Rough figures, taken from calculations and perturbed at random.

For Al on Si's site next to Al on Si's site in α-quartz SiO2 (P3221), we find the approximate r²SCAN binding energy Eb (> 0 is attractive) for Al_Si^{-1} + Al_Si^{-1} ⇌ (Al_Si-Al_Si)^{-2} to be -1.7 eV.
Within approximate HSE, the binding energy Eb (> 0 is attractive) for neutral pair from neutral constituents for a lithium–hydrogen defect pair (Li_Zn–H_i) in zinc-blende ZnSe (F-43m) comes to 2.8 eV.
Entry for Te replacing As or P at the interface of In0.5Al0.5As grown on InP(001) (1.43 × 10¹⁴ atoms per square centimeter): approximate r²SCAN dopant energy at the interface relative to that in bulk InP = about 0.01 eV.
The energy barrier for three-dimensional migration for H_i migration in zinc-blende GaSb (F-43m, charge state +1), according to approximate HSE, is 0.82 eV.
For a system consisting of a Σ11(113) GB in Cu with interstitial O (site 1) and substitutional C (open site), the approximate r2SCAN (VASP, on a learned potential's structure, coarse mesh) E_seg per defect is -0.65 eV.
Applied to Ti5Ge3 on SiGe(110), approximate r2SCAN with HSE06 band edges gives the p-type Schottky barrier height as 1.00 eV.
Property: upper bound to the energy barrier for migration in three dimensions; system: As migration by the interstitial mechanism in GeO2 (P3121, α-quartz, charge -1); approximate r²SCAN value: about 2.1 eV.
